Approximate values from a learned model (not first-principles results).

Calculations on Sr2YBiMg2O7 (Ima2, orthorhombic) with ML-r²SCAN yield an average sound velocity of 3.59 km s⁻¹.
With ML-r²SCAN, we obtain for MgNb5Ru6 (Immm) an average sound velocity of 3.19 km s⁻¹.
With ML-r²SCAN, we obtain for Sr2Sc2Al3 (C2/m, monoclinic) an average sound velocity of 3.33 km s⁻¹.
With ML-r²SCAN, we obtain for Ba2Mn2GaAu10 (C2, monoclinic) an average sound velocity of 1.40 km s⁻¹.
Calculations on C6H6Se9Ca3O3 (P-62c, hexagonal) with ML-r2SCAN+rVV10 yield an average sound velocity of 2.09 km s⁻¹.
With ML-r²SCAN, we obtain for CoY2Ir (Ama2) an average sound velocity of 2.20 km s⁻¹.
Calculations on Ca2Ir4GeSi3 (P-4m2, tetragonal) with ML-r²SCAN yield an average sound velocity of 2.66 km s⁻¹.
With ML-r²SCAN, we obtain for Nb4AlP (P4/mcc, tetragonal) an average sound velocity of 4.05 km s⁻¹.
With ML-r²SCAN, we obtain for Y9Fe3Co20 (P-3m1) an average sound velocity of 2.53 km s⁻¹.
With ML-r²SCAN, we obtain for La2Ir3Si (R-3m, rhombohedral) an average sound velocity of 2.05 km s⁻¹.
Calculations on Zr2PdPtCu2Al2 (P-4m2) with ML-r²SCAN yield an average sound velocity of 2.22 km s⁻¹.
With ML-r2SCAN+rVV10, we obtain for AlIrS3 (C2/c, monoclinic) an average sound velocity of 3.36 km s⁻¹.
With ML-r²SCAN, we obtain for VBi4Se8 (P6/mmm, hexagonal) an average sound velocity of 1.63 km s⁻¹.
Calculations on Ti4C2SbSn (P-6m2, hexagonal) with ML-r²SCAN yield an average sound velocity of 3.94 km s⁻¹.
Calculations on Ti3Nb6V3B16 (I-4m2, tetragonal) with ML-r²SCAN yield an average sound velocity of 6.64 km s⁻¹.
Calculations on Ca3Au3Zn2 (P1, triclinic) with ML-r²SCAN yield an average sound velocity of 1.73 km s⁻¹.
With ML-r²SCAN, we obtain for Tb2ZnCoPb2 (R3m, rhombohedral) an average sound velocity of 2.18 km s⁻¹.
With ML-r²SCAN, we obtain for BaPt2ZnGe (I4mm, tetragonal) an average sound velocity of 1.71 km s⁻¹.
Calculations on Th16Ga7P7PtN (P-62m, hexagonal) with ML-r²SCAN yield an average sound velocity of 2.47 km s⁻¹.
With ML-r²SCAN, we obtain for NaRhCuSi2 (I-4m2, tetragonal) an average sound velocity of 3.25 km s⁻¹.
With ML-r²SCAN, we obtain for Mg3Si2O (Pnma, orthorhombic) an average sound velocity of 4.92 km s⁻¹.
Calculations on InMn(PO4)2 (P21/m, monoclinic) with ML-r2SCAN+U yield an average sound velocity of 3.57 km s⁻¹.
Calculations on BaAl2Bi2 (P-3m1, trigonal) with ML-r²SCAN yield an average sound velocity of 2.09 km s⁻¹.
With ML-r²SCAN, we obtain for Ca3Zr3Cu2Pd4 (Cmm2) an average sound velocity of 2.40 km s⁻¹.
Calculations on Ti4ZnBi (P4/mmm, tetragonal) with ML-r²SCAN yield an average sound velocity of 2.80 km s⁻¹.
With ML-r²SCAN, we obtain for La3Si2O (P-1, triclinic) an average sound velocity of 2.75 km s⁻¹.
With ML-r²SCAN, we obtain for BeZnSiPt (Pmn21, orthorhombic) an average sound velocity of 2.84 km s⁻¹.
With ML-r²SCAN, we obtain for Mn5Ge (C2/m, monoclinic) an average sound velocity of 3.19 km s⁻¹.
Calculations on MgTaO3 (R32, rhombohedral) with ML-r²SCAN yield an average sound velocity of 3.84 km s⁻¹.
With ML-r²SCAN, we obtain for Zr40BeGa7Sb24 (I-4m2, tetragonal) an average sound velocity of 3.23 km s⁻¹.
With ML-r²SCAN, we obtain for Sc3Zn8Si (R3m, rhombohedral) an average sound velocity of 3.13 km s⁻¹.
Calculations on SrSe (strontium selenide) (Fm-3m, cubic) with ML-r²SCAN yield an average sound velocity of 2.88 km s⁻¹.